Formula & Symmetry & Functional & Formation energy from the elements [eV per atom] \\
\hline
CaTi$_7$Al$_2$Ge$_7$Ir$_{30}$ & #8 & ML-r2SCAN & -0.62 \\